Surrogate-model predictions

Formula  Theory  Work of interfacial separation [J m⁻²]
Fm-3m Co(110) on Pm-3m Sc3InN(111)  surrogate r2SCAN+rVV10  3.7
PdSb2 (110)/YAg (110)  surrogate r2SCAN+rVV10  2.6
P213 PdGa(100) on Fm-3m Ni(100)  surrogate r2SCAN+rVV10  4.1
InP (110)/BaMgF4 (010)  surrogate r2SCAN+rVV10  0.6